Estimated by a model fitted to DFT

orthorhombic Si2N2O, Te on interstitial sites carrying total charge +2 by ML-estimated HSE06 → kinetic barrier to long-range diffusion 1 eV
Si in Fd-3m, aluminum migration by the interstitial mechanism, diamond-cubic, charge +3 by ML-predicted r2SCAN → hopping barrier for long-range diffusion 1.14 eV
SiC in P63mc, vanadium migration by the vacancy mechanism, 4H, on C's site, paired with a vacancy of C, charge 0 by ML-predicted HSE → migration barrier 4.72 eV
CdTe, Co_int in the +1 charge state, zinc-blende by estimated r2SCAN → hopping barrier for long-range diffusion 0.5 eV